Estimates, from a fitted model

# ML-estimated volume per atom [Å³]; ML-estimated thermal conductivity k [W/mK]
MgTa2F12 is 13.74 1.71
Ta3BrCl6 is 23.6 1.75
GeC<sub>7</sub>S<sub>4</sub>H<sub>7</sub>N is 13.94 2.30
Ta<sub>4</sub>I<sub>4</sub>Se<sub>9</sub>O is 27.5 1.03
Nd3SbSe6 is 25.7 0.75
KRbPd2O5 is 16.65 2.93
TaCd2C is 16.01 23.3
CrInSr<sub>2</sub>O<sub>6</sub> is 12.87 2.51